formula, symmetry, case, method, remark, result
amorphous hafnium zirconium barium oxynitride (Hf0.51Zr0.43Ba0.06O1.031N0.606), -, -, ML-r2SCAN with HSE06's shift, a learned potential made the glass; this method failed a lab check, estimated Tauc-plot optical bandgap 3.3 eV
P4/mmm FeNi(100) on C2/c CaAl4O7(110), -, -, ML-r2SCAN+rVV10 with HSE06 band edges, this method failed a lab check, φBn 1.9 eV
Ba5Al5Ga3Fe2Ge5O30, P1, (1-11) surface, ML-DFT (r2SCAN), -, specific surface energy 1.1 J/m²
Al3Sc(111) on InTaO4(010) (wolframite structure), -, -, ML-r2SCAN+rVV10, this method failed a lab check, interface separation energy 1.8 J/m²
Cr5Mn6 (010), Cmmm, -, ML-RPBE, -, E_ads(N) from RPBE -1.5 eV
CdZn4Se4S, Imm2, P dopant on a S site, "an ML model of the study of a defect (r2SCAN, against HSE06's band edges, with one trapped carrier's self-interaction removed)", further charges may be stable, "defect formation energy for a midgap Fermi level, minimized over the allowed atomic chemical potentials 0.6 eV"
clinopyroxene CaCoSi2O6 (110), -, -, ML-DFT (r2SCAN), -, adsorption energy of CO calculated with the r²SCAN functional -0.6 eV
amorphous Si0.8Sr0.2O1.8 on 4H-SiC, -, -, ML-r2SCAN with hybrid band edges, a learned potential made the glass; this method failed a lab check, conduction-band offset ΔEc (insulator relative to the semiconductor) 2.4 eV